Estimated by a model fitted to DFT

compound	symmetry	case	functional	remark	transition level below conduction band (0/-1) [eV]
zinc-blende gallium arsenide	F-43m, #216	N_As-Fe_Ga pair	ML-HSE06 hybrid DFT	shallow levels aren't counted	0.98